Task: estimate the ML-r²SCAN+rVV10 result for an I4_1/amd LuPO4(100)/Fm-3m Cu(111) stack (remark: this method failed a lab check).
Answer: work of interfacial separation 1.0 J m⁻²

Q: What does ML-r²SCAN+rVV10 give for glassy In–Si–Ga–Sn–O (11 at.% In, 8.8 at.% Si, 8.8 at.% Ga, 8.1 at.% Sn and 63.4 at.% O) (remark: a learned potential made the glass)?
A: The density ρ is 5.3 g/cm^3.

Q: What does ML-r²SCAN+rVV10 give for the Mo(110)–BaO-terminated BaZrO3(001) (cubic perovskite type) interface (remark: this method failed a lab check)?
A: The work of separation (WoS) is 0.9 J m⁻².

Task: estimate the ML-DFT-r2SCAN result for the a-HfSiO4–largely disordered Tl3Ta interface (remark: a learned potential made the glass).
Answer: W_sep (unrelaxed) 0.5 J m⁻²

Q: What does ML-DFT-r2SCAN give for KNaRhF6 (space group P312)?
A: The estimated Eg is 0.5 eV.

Task: estimate the ML-DFT-r2SCAN result for NdOsGeSi2(105) surface (space group I4mm, #107).
Answer: surface energy per unit area 1.5 J m⁻²

Q: What does ML-DFT-r2SCAN give for a (331) slab of Mg-Au-Re compound MgAuRe (space group F-43m, #216)?
A: The surface energy per unit area is 1.3 J m⁻².

Q: What does ML-DFT-r2SCAN give for Cu3TiTe3S (space group R3m, #160)?
A: The ωp is 2.1 eV.

Task: estimate the ML-r²SCAN with hybrid band edges result for amorphous Ta0.6Al0.4O2.1 on InAs (remark: a learned potential made the glass; this method failed a lab check).
Answer: ΔEc (Ta0.6Al0.4O2.1 relative to InAs) 3.0 eV

Q: What does ML-DFT-r2SCAN give for SbCuCl4(110) surface (space group P4_122, #91)?
A: The surface energy per unit area is 0.1 J m⁻².

Task: estimate the ML-r²SCAN with HSE06 band edges result for ScPt on β-Ga2O3(100) (remark: this method failed a lab check).
Answer: φBn 0.1 eV

Q: What does ML-DFT-r2SCAN give for glassy CoBH (atomic ratio Co:B:H = 22:18:60) (remark: a learned potential made the glass)?
A: The density ρ is 4.9 g/cm^3.

Task: estimate the ML-DFT-r2SCAN result for Ti3Co3Al (space group Cmcm).
Answer: B0 157 GPa

Q: What does ML-DFT-r2SCAN give for LaAu2Sn (space group P63/mmc)?
A: The shear modulus μ is 25 GPa.

Task: estimate the ML-r²SCAN with HSE06 band edges result for Pd at the Cu position in wurtz-stannite Cu2CdSiS4 (remark: further charges may be stable).
Answer: donor level (+1/0) above Ev 0.5 eV

Task: estimate the ML-DFT-r2SCAN result for the a-HfO2–crystalline Pd interface, with 7 O/nm² at the interface (remark: a learned potential made the glass).
Answer: W_sep (unrelaxed) 1.8 J m⁻²

Q: What does ML-r²SCAN with HSE06's shift give for glassy Y–Si–Al–O–N (18.4 at.% Y, 14.2 at.% Si, 9.2 at.% Al, 34.9 at.% O and 23.3 at.% N) (remark: a learned potential made the glass; this method failed a lab check)?
A: The estimated band gap energy by the Tauc method is 4.3 eV.

Q: What does ML-r²SCAN+rVV10 with HSE06 band edges give for a S interstitial in K3Y3NpS8 (potassium yttrium neptunium sulfide) (space group R-3m, #166) (remark: further charges may be stable)?
A: The donor level (+1/0) above Ev is 0.6 eV.

Task: estimate the ML-r²SCAN+D3 result for amorphous Ge35As31Se28S6 (remark: a learned potential made the glass).
Answer: per-atom formation energy 0.0 eV/atom

Task: estimate the ML-r²SCAN+rVV10 result for a Pm-3m YAg(110)/R-3c Al2O3(01-12) stack (remark: this method failed a lab check).
Answer: work of interfacial separation 1.7 J m⁻²

Task: estimate the ML-r²SCAN+rVV10 with HSE06 band edges result for Bi(0001) on BaO(001) (rock salt structure).
Answer: φBn 1.9 eV

Task: estimate the ML model of a learned potential result for glassy Si–Mg–O (30.1 at.% Si, 4.9 at.% Mg and 65 at.% O).
Answer: density ρ 2.3 g/cm^3

Task: estimate the ML-r²SCAN+U result for Na2CoBr5 (sodium cobalt bromide) (space group C2/c, #15).
Answer: hole effective mass 3 m0

Task: estimate the ML-DFT-r2SCAN result for Sr4La6In25Pd9Rh6(001) surface (space group P-4m2, #115).
Answer: surface energy per unit area 0.8 J m⁻²